# Machine-learning estimates (not simulated directly)

crystal	symmetry	theory	interband ε2 (0.5 eV)
Pt2Sr3Sb3	Cmcm, No. 63	ML-r²SCAN	16.2
Ga2B	I4/mmm, No. 139	ML-r²SCAN	31.8
Rh6AlAs	Pm-3	ML-r²SCAN	67
AlInAg2BiRuAu2	P2/m	ML-r²SCAN	52